Surrogate-model predictions

4H-silicon carbide, substitutional hafnium on the silicon site neighboring a nitrogen interstitial defect by surrogate HSE06 -> pair binding energy (Hf_Si^× + N_i^• ⇌ (Hf_Si–N_i)^•, positive = bound) 0.55 eV
β-gallium oxide, beryllium interstitial defect neighboring an oxygen self-interstitial by estimated HSE06 -> pair binding energy (Be_i^•• + O_i^× ⇌ (Be_i–O_i)^••, positive = bound) 0.36 eV